Surrogate-model predictions

Ce(001)/Hf-terminated SrHfO3(101) interface; estimated r²SCAN+rVV10 (remark: this method failed a lab check: a work of adhesion's change between two substrates); work of separation W_sep 1.79 J/m²
MoO2(101) (P4_2/mnm) on Cr2O3(0001) (R-3c); estimated r²SCAN+rVV10 (remark: this method failed a lab check: work of separation); work of separation W_sep 1.69 J/m²
CuZn(110)/BeAl2O4(101) interface; estimated r²SCAN+rVV10 (remark: this method failed a lab check: a work of adhesion's change between two substrates); work of separation W_sep 0.88 J/m²
PrH2(110) (Fm-3m) on VB(111) (Cmcm); estimated r²SCAN+rVV10; work of separation W_sep 2.13 J/m²
Cr5B3(001) (I4/mcm) on W(110) (Im-3m); estimated r²SCAN+rVV10; work of separation W_sep 6.59 J/m²
PrB6(111) (Pm-3m) on NiSb(10-10) (P6_3/mmc); estimated r²SCAN+rVV10; work of separation W_sep 0.96 J/m²
Al(111) (Fm-3m) on LiCl(100) (Fm-3m); estimated r²SCAN+rVV10 (remark: this method failed a lab check: work of separation); work of separation W_sep 0.27 J/m²
VH2(110) (Fm-3m) on Pb(100) (Fm-3m); estimated r²SCAN+rVV10; work of separation W_sep 1.22 J/m²